ML estimates for materials that may not exist (not first-principles results).

formula	symmetry	method	index of refraction for c-polarized light (589 nm)
Sr3Fe2MoO9	P-3m1	ML-r2SCAN+U shifted to the HSE06 gap	2.39
FrHPd	Cmcm	ML-r2SCAN+rVV10 shifted to the HSE06 gap	3.03
CdFr₂GeSe₄	I4̄2m	ML-r2SCAN+rVV10 shifted to the HSE06 gap	2.51
GeLi₂Te₄Zn	I4̄	ML-r2SCAN+rVV10 shifted to the HSE06 gap	3.14